Approximate values from a learned model

With ML-r²SCAN+D4, we obtain for monoclinic BiYSCl4 [P2_1] an estimated energy band gap of 3.32 eV. Calculations on bilayer BiPTe with ML-r²SCAN+rVV10 (remark: this method failed a lab check) yield a work of separation of 0.337 J m-2. Calculations on bilayer TaTi2TeSe with ML-r²SCAN+rVV10 (remark: this method failed a lab check) yield a work of separation of 0.451 J m-2. Calculations on the InAlP (31.25% In)/GaAs heterojunction on a (110) Ge substrate with ML-HSE06 + SOC (remark: this method failed a lab check) yield a conduction band step from In0.3125Al0.6875P to GaAs of -0.05 eV. With ML-r²SCAN+rVV10, we obtain for CdInGaTeSe3 [P1] a shear modulus of elasticity of 17.4 GPa. Calculations on a pair of Au_Ga and Ga_Au antisite defects in rhombohedral AuGa14S2 [R-3] (charge: 0) with ML-r2SCAN meta-GGA yield an energy required to interchange two atoms on nearby lattice sites of 0.06 eV. Calculations on a neutral vacancy on the silver sublattice (V_Ag) in monoclinic ordered AgBSe0.5S1.5 [C2] (Ag-rich limit) with ML-r2SCAN meta-GGA yield an energy of formation of 0.52 eV. Calculations on cubic NaH [F-43m] with ML-r2SCAN meta-GGA yield an estimated energy band gap of 4.47 eV. Calculations on RbAu2TaSe4 [Ama2] with ML-r2SCAN meta-GGA yield a shear modulus of elasticity of 7.6 GPa. Calculations on the (114) surface of Nb5VSb2 [P-4m2] with an ML model of the study of adsorption in HSE06 (starting from r²SCAN's structures) yield an E_ads(F) from HSE06 of -2.28 eV. Calculations on tetragonal AgPdCo [I4mm] with ML-r2SCAN meta-GGA yield a plasma frequency of 6.41 eV. Calculations on monoclinic Cr4SiS8 [P2_1] with ML-r²SCAN and PBEsol+U yield a static k value of 13.1.